Q: What does ML-r2SCAN+rVV10 with HSE06 band edges give for a Se(10$\bar{1}$0)/B$_{6}$P(10$\bar{1}$1) junction?
A: The valence-band edge of Se above that of B$_{6}$P is 1.4 eV.

Task: estimate the ML-r2SCAN+rVV10 with HSE06 band edges result for Fm-3m ZrO2(111) on P63/mmc SrIn2P2(0001).
Answer: valence-band edge of ZrO$_{2}$ above that of SrIn$_{2}$P$_{2}$ -3.7 eV

Task: estimate the ML-r2SCAN+rVV10 with HSE06 band edges result for a Cu$_{2}$CdSiTe$_{4}$(001)/HfS$_{2}$(0001) junction.
Answer: valence-band edge of Cu$_{2}$CdSiTe$_{4}$ above that of HfS$_{2}$ 1.5 eV

Q: What does ML-r2SCAN+rVV10 with HSE06 band edges give for a K2PtCl4(100)/cubic GaN(100) stack?
A: The valence-band edge of K$_{2}$PtCl$_{4}$ above that of GaN is -1.4 eV.

Q: What does ML-r2SCAN+rVV10 with HSE06 band edges give for an Ag$_{3}$PS$_{4}$(010)/hexagonal MoTe$_{2}$(0001) junction, coincidence cell 2?
A: The valence-band edge of Ag$_{3}$PS$_{4}$ above that of MoTe$_{2}$ is -0.8 eV.

Task: estimate the ML-r2SCAN+rVV10 with HSE06 band edges result for a cubic GaN(110)/K$_{3}$P(10$\bar{1}$0) junction.
Answer: valence-band edge of GaN above that of K$_{3}$P -1.8 eV

Task: estimate the ML-r2SCAN+rVV10 with HSE06 band edges result for P-4m2 InGaAs2(001) [zincblende (100)] on Cmce P(010).
Answer: valence-band edge of InGaAs$_{2}$ above that of P 0.1 eV

Task: estimate the ML-r2SCAN+rVV10 with HSE06 band edges result for P-3m1 SrMg2Sb2(0001) on R-3m RbHoSe2(10-14) (remark: 4f levels left out).
Answer: valence-band edge of SrMg$_{2}$Sb$_{2}$ above that of RbHoSe$_{2}$ 1.4 eV